Surrogate-model predictions

formula; space group; system; method; remark; result
4H-SiC; P63mc; Sn on C's site next to vanadium (V, which isn't a vacancy) on Si's site; ML-estimated DFT-HSE06; -; E_b (positive if bound) for Sn_{C} (q = 0) + vanadium_{Si} (q = -1) ⇌ (Sn_{C}-vanadium_{Si}) (q = -1) 0.69 eV
AlN; -; Ti–Mo complex (Ti_{Al}–Mo_{Al}); ML-estimated DFT-HSE06; -; E_b (positive if bound) for p-type limit, E_F = E_v -1.71 eV
cubic diamond (C); -; Na–Cu complex (Na_{i}–Cu_{i}); ML-estimated DFT-HSE06; -; E_b (positive if bound) for neutral defects 3.01 eV
α-Al2O3; R-3c, rhombohedral; O–C complex (O_{i}–C_{i}); estimated DFT-HSE06; -; E_b (positive if bound) for C_{i} (q = 0) + O_{i} (q = 0) ⇌ (C_{i}-O_{i}) (q = 0) 2.29 eV
diamond cubic Si; Fd-3m; interstitial C next to interstitial Cu; ML-DFT-HSE06; -; E_b (positive if bound) for neutral defects 1.4 eV
monoclinic HfO2; P21/c, monoclinic; interstitial Co diffusion, +3 charge state; ML-estimated DFT-r2SCAN; -; migration barrier 3.74 eV
alpha-quartz GeO2; P3121; As on O's site next to Ca on Ge's site; ML-DFT-HSE06; -; E_b (positive if bound) for As_{O} (q = +3) + Ca_{Ge} (q = 0) ⇌ (As_{O}-Ca_{Ge}) (q = +3) 6.38 eV
InGaZnO4; P2/m, monoclinic; La–B complex (La_{In}–B_{Ga}), long-range-ordered alloy; surrogate DFT-HSE06; -; E_b (positive if bound) for neutral defects 0.28 eV
ZnSe; -; Na–Cu complex (Na_{Zn}–Cu_{Zn}); ML-DFT-HSE06; shallow levels aren't counted; transition level ε(−/2−) measured from the VBM 1.03 eV
zircon-type HfSiO4; -; N–Mo complex (N_{O}–Mo_{Hf}); ML-estimated DFT-HSE06; -; E_b (positive if bound) for Mo_{Hf} (q = +1) + N_{O} (q = 0) ⇌ (Mo_{Hf}-N_{O}) (q = +1) 1.84 eV
alpha-quartz SiO2; P3221; Ge on Si's site next to interstitial Li; ML-predicted DFT-HSE06; shallow levels aren't counted; transition level ε(+/−) measured down from the CBM 2.33 eV
zinc-blende GaP; F-43m; Li on Ga's site next to interstitial H; estimated DFT-HSE06; -; E_b (positive if bound) for n-type limit, E_F = E_c -0.17 eV